ML-r²SCAN predicts that CsLa₂Cu₆ (P6/mmm) has an atomic volume of 22.5 Å³ per atom.